Hf10ScTe4SN6 [P2/m]
functional: ML-r2SCAN+rVV10
E_f: -1.5 eV per atom